Surrogate-model predictions

| compound | space group | case | method | result |
|---|---|---|---|---|
| molybdenite (MoS2) | P63/mmc | nearest-neighbour configuration of the Mo vacancy and one La atom in place of a host Mo atom | ML-HSE06 | binding energy of the pair in charge state +1 2.36 eV |
| zinc-blende InP | F-43m | As atom occupying an In site paired with a missing P atom | surrogate HSE06 | binding energy (positive if they attract) (As_In(+2) + v_P(+1) → As_In–v_P(+3)) 0.14 eV |
| wurtzite AlN | P63mc | Si on Al's site next to Ta on Al's site | surrogate HSE06 | binding energy for Si_Al(+1) + Ta_Al(0) → Si_Al–Ta_Al(+1) 0.21 eV |
| 4H-SiC | - | nearest-neighbor pair of Si in place of one C atom and F substituting for Si | ML-HSE06 | complex binding energy for total charge +2 2.41 eV |